Estimates for ideal, clean interfaces

1. Pnma TiB (101) on a R-3c FeBO3 (0001) substrate: ML-estimated r2SCAN+rVV10 (remark: this method failed a lab check: work of separation) ideal work of separation (W_sep) 3.6 J m-2
2. I-42m V3S (110) on a F-43m CdSe (100) substrate: ML-estimated r2SCAN+rVV10 (remark: this method failed a lab check: work of separation) ideal work of separation (W_sep) 1.3 J m-2